A fitted model's guesses (not simulated directly):

Crystal	Symmetry	Case	Method	Remark	Result
amorphous nickel-iron-silicon (69 at.% Ni, 19 at.% Fe and 12 at.% Si)	-	-	ML-r²SCAN	a learned potential made the glass	density 8.2 g/cm3
Ca3Mg6NiGeO12	R32	-	ML-r²SCAN	-	hole effective mass m_p* 6 m_0
Ba2ZrTe2RuO10	Immm	-	ML-r²SCAN	-	average electron effective mass 2.6 m_0
AuGa on AlGaAs2(001)	-	-	ML-r²SCAN	-	interfacial energy σ 0.7 J m⁻²
La3Pt8Sb	R3m	Pt_i migration, path: the easiest	ML-r²SCAN on a learned potential's paths	-	diffusion barrier 0.8 eV
Ti9Si3Bi2O27	Imm2	-	ML-r²SCAN	without LO-TO splitting	top zone-centre optical mode 1025 cm-1
YMo/ZrO2 stack	-	-	ML-r²SCAN	a learned potential made the glass	rigid work of separation 3.9 J m⁻²
AgIn24As7Se48	P1	-	ML-HSE06	-	predicted band gap 1.0 eV
orthorhombic Ag3Sn(001) on top of orthorhombic OsP2(101)	-	-	ML-r²SCAN+rVV10 with HSE06 band edges	this method failed a lab check	barrier height Φ_Bn 0.8 eV
Ag2Ga2SeO3	C2	Se-on-O antisite defect (SeO), at the allowed chemical potentials that minimize its formation energy	ML-r²SCAN with HSE06 band edges	further charges may be stable	energy of defect formation with the Fermi level at the gap centre 0.9 eV
rhombohedral YOF(0001) covered by orthorhombic FeSe2(010)	-	-	ML-r²SCAN+rVV10 with HSE06 band edges	-	band offset VBM(FeSe2) − VBM(YOF) 2.6 eV
amorphous Ge47S19Te23Se11	-	-	ML-r²SCAN+rVV10	a learned potential made the glass	energy of formation -0.1 eV atom⁻¹
NiRhSi(111) surface	P4/nmm	-	ML-r²SCAN	-	ΔE_ads(CO) at the r²SCAN level -2.1 eV
K2Na2Ge2PbO6	C2	-	ML-r²SCAN	-	predicted band gap 2.8 eV
Ti	P63/mmc	dilute Mn solute	ML-r²SCAN	-	dissolution energy from the elemental solute 0.1 eV
K0.5Na0.5TaO3/CaHf0.75Ti0.25O3 on LSAT(001)	-	-	an ML model of a dielectric-dependent hybrid with spin–orbit coupling	this method failed a lab check	band offset VBM(K0.5Na0.5TaO3) − VBM(CaHf0.75Ti0.25O3) -0.1 eV
Bi2Se2S(301) surface	Pnma	-	ML-r²SCAN	-	surface energy σ 0.2 J m⁻²
BaAu2Cu4(101) surface	I4/mmm	-	ML-r²SCAN	-	surface energy σ 0.7 J m⁻²
SrZrO3	P-1	Li on Sr's site	ML-r²SCAN with HSE06 band edges	further charges may be stable	(-1/0) acceptor level above the valence band 1.2 eV
NaLiCdSiSe4	Pc	-	ML-HSE06	-	predicted band gap 3.1 eV
La0.5Bi0.5InO3–NaSbO3 heterointerface on a (001) NaTa0.5Sb0.5O3 substrate	-	-	an ML model of a dielectric-dependent hybrid with spin–orbit coupling	this method failed a lab check	band offset VBM(La0.5Bi0.5InO3) − VBM(NaSbO3) 1.8 eV
CaMoO3(SeO3)	P2_1/c	-	ML-r²SCAN	-	static dielectric constant κ 11
RbLaSe2	R-3m	-	ML-r²SCAN+rVV10	without LO-TO splitting	top zone-centre optical mode 168 cm-1
Zn0.4375Cd0.5625Se–AlAs0.25Sb0.75 heterointerface on a (001) GaSb substrate	-	-	ML-HSE06 with spin–orbit coupling	this method failed a lab check	band offset VBM(Zn0.4375Cd0.5625Se) − VBM(AlAs0.25Sb0.75) -1.0 eV